trigonal Li₂MnP (space group #164) by ML-DFT-HSE06 → predicted E_g 0.0 eV